Estimates for ideal, clean interfaces

[estimated r²SCAN+rVV10] TaSi2(0001) on top of SrIn2P2(0001) (remark: this method failed a lab check: work of separation): work of separation per unit area = 2.1 J/m²
[estimated r²SCAN+rVV10] Pnna GeAsSe(001) on Ibam Ba2ZnBi2(010): work of separation per unit area = 0.6 J/m²
[estimated r²SCAN+rVV10] F-43m CdSe(100) on P4/nmm SmSF(001): work of separation per unit area = 0.3 J/m²
[estimated r²SCAN+rVV10] Pm-3m LaAlO3(110) on P21/c Sr2B2O5(100): work of separation per unit area = 1.2 J/m²
[estimated r²SCAN+rVV10] BaMoO3(100) on top of Er(10-10): work of separation per unit area = 3.4 J/m²
[estimated r²SCAN+rVV10] Bi2OS2(001) on top of MgBr2(0001): work of separation per unit area = 0.2 J/m²
[estimated r²SCAN+rVV10] P63/mmc Tb(10-10) on Fm-3m ThN(100): work of separation per unit area = 2.1 J/m²
[estimated r²SCAN+rVV10] TaN-terminated TaN(0001) (ε-TaN structure)/Pt(111) interface (remark: this method has passed no lab check, and failed one on pairs that react): interface separation energy = 2.6 J/m²